A fitted model's guesses (not calculations)

Task: estimate the ML-DFT (r2SCAN) result for Pb₃Ge₂Se₆ (space group R3̄c).
Answer: bulk modulus K 26.3 GPa

Q: What does ML-DFT (r2SCAN) give for Zr₅TiIn₃ (space group P6₃/mcm)?
A: The bulk modulus K is 101 GPa.

Q: What does ML-DFT (r2SCAN) give for AuNbRu₂ (space group P4/mmm)?
A: The bulk modulus K is 254 GPa.

Task: estimate the ML-DFT (r2SCAN) result for Ba2NiPdN (space group P4/mmm).
Answer: bulk modulus K 64 GPa